# Values estimated by a neural network for possibly hypothetical materials (not calculations)

formula	space group	functional	remark	ω_max(Γ) [1/cm]
CrAsS4	P-1	ML-r2SCAN+rVV10	without LO-TO splitting	455
intermetallic Ni3Sn	C2/m, no. 12	ML-DFT (r2SCAN)	without LO-TO splitting	260
CuNiO2	C2/m	ML-r2SCAN+U	without LO-TO splitting	567
CrTa2O5N	P-4, no. 81	ML-r2SCAN+U	without LO-TO splitting	882
Zr3Ir4Sb4 (zirconium iridium antimonide)	I-42m, no. 121	ML-DFT (r2SCAN)	without LO-TO splitting	235
Pt5Si4	C2/c	ML-DFT (r2SCAN)	without LO-TO splitting	441
CdZn3S4	I-42m	ML-DFT (r2SCAN)	without LO-TO splitting	321
CaAcSb2 (calcium actinium antimonide)	P63/mmc, no. 194	ML-r2SCAN+U	without LO-TO splitting	182